Estimates, from a fitted model

Columns: ML-estimated band gap energy [electron volts]; ML-estimated enthalpy of formation from the elements [eV per atom]; ML-estimated Debye temperature [K]; ML-estimated volume per atom [Å³]; ML-estimated melting point T_m [K]
Bi₁.₅Sb₀.₅S₃ 1.28 -0.31 191 25 960
Cs2PdCl5.5I0.5 1.79 -1.40 136 31 694
B0.02Ga0.98N 3.37 -0.73 636 11.3 2208
MgIn₂Te₄ (magnesium indium telluride) 1.56 -0.59 167 34 1057
BiHgS₂Cl 1.94 -0.53 162 24 865
Mn₂SnS₉ 1.72 -0.52 273 22 874
Fe₂LuErO₆ 1.82 -2.84 460 11.3 1972
Tl₀.₈₂In₀.₈Ge₀.₁₈Te₂ 0.86 -0.36 134 33 871